Neural-network predictions for materials that may not exist (not calculations)

[ML-r²SCAN+rVV10 with HSE06 band edges] orthorhombic Si2CN4(100) grown on orthorhombic CsPbBr3(010): valence band offset (Si2CN4 relative to CsPbBr3) = -1.76 eV